A fitted model's guesses for possibly hypothetical materials (not first-principles results)

Ti6RhIn (Pm-3) by ML-r²SCAN → Drude plasma energy ħΩ_p 2.39 eV
Mg2Ir3Ge5 (I-43m) by ML-r²SCAN → Drude plasma energy ħΩ_p 2.47 eV
Gd2Co3Ni2Ru3 (I-42m) by ML-r²SCAN → Drude plasma energy ħΩ_p 2.87 eV
ScSbN (P21/m) by ML-r2SCAN+rVV10 → Drude plasma energy ħΩ_p 5.06 eV
LaAu2GaGe (P4/nmm) by ML-r²SCAN → Drude plasma energy ħΩ_p 4.94 eV
La6Ce2Cr8Ga9P3 (P4mm) by ML-r²SCAN → Drude plasma energy ħΩ_p 1.60 eV
CaHf2Ir2 (I4/mmm) by ML-r²SCAN → Drude plasma energy ħΩ_p 3.65 eV
MnCo2Os (Cmcm) by ML-r2SCAN, from the Fermi surface → mean plasma energy ħω_p 3.31 eV
Ca2La2IrPtRh8C8 (I4mm) by ML-r²SCAN → Drude plasma energy ħΩ_p 3.17 eV
PrOs2Al10 (Cmcm) by ML-r²SCAN → Drude plasma energy ħΩ_p 2.11 eV
Mg4NiS (Immm) by ML-r²SCAN → Drude plasma energy ħΩ_p 3.78 eV
YFe5As (P4/nmm) by ML-r²SCAN → Drude plasma energy ħΩ_p 3.22 eV
LuPt2Cu3 (P6/mmm) by ML-r2SCAN+rVV10 → Drude plasma energy ħΩ_p 4.93 eV
Rh22H12Br4SiO2Se16 (P1) by ML-r2SCAN+rVV10 → Drude plasma energy ħΩ_p 1.04 eV
Sm3PtSe2 (Immm) by ML-r2SCAN+rVV10 → Drude plasma energy ħΩ_p 3.00 eV
Ba6Zn12HPd2Au3 (Im-3) by ML-r²SCAN → Drude plasma energy ħΩ_p 2.75 eV
Cu3RuSb4 (I-42m) by ML-r²SCAN → Drude plasma energy ħΩ_p 3.97 eV
Ca2AuAs2 (C2/m) by ML-r²SCAN → Drude plasma energy ħΩ_p 0.99 eV
TiPd4Al5 (P4/mmm) by ML-r²SCAN → Drude plasma energy ħΩ_p 5.04 eV
Yb2WC2 (P42/mnm) by ML-r²SCAN → Drude plasma energy ħΩ_p 1.49 eV
Mg2CoPd9 (P4/mmm) by ML-r²SCAN → Drude plasma energy ħΩ_p 4.55 eV
SrV2B2C (I4/mmm) by ML-r²SCAN → Drude plasma energy ħΩ_p 2.91 eV
LuCu4ZnGa2 (R-3m) by ML-r²SCAN → Drude plasma energy ħΩ_p 6.24 eV
Ca2NiPd3 (R-3m) by ML-r²SCAN → Drude plasma energy ħΩ_p 3.46 eV
Li2AuSn (I4/mmm) by ML-r²SCAN → Drude plasma energy ħΩ_p 6.84 eV
Ca4Y3ScSe8 (I-4m2) by ML-r²SCAN → Drude plasma energy ħΩ_p 3.87 eV
Na4Ta3Zn9Ru3Rh3 (R-3) by ML-r²SCAN → Drude plasma energy ħΩ_p 2.42 eV
Sr2Y5Ga15 (Imm2) by ML-r²SCAN → Drude plasma energy ħΩ_p 3.15 eV
HfN4Au (F-43m) by ML-r²SCAN → Drude plasma energy ħΩ_p 3.38 eV
LaGa6Si2 (P4/mmm) by ML-r²SCAN → Drude plasma energy ħΩ_p 6.27 eV
Y5SnAg2 (C2/c) by ML-r²SCAN → Drude plasma energy ħΩ_p 1.64 eV
SrCa2Pd2 (P4/mbm) by ML-r²SCAN → Drude plasma energy ħΩ_p 2.39 eV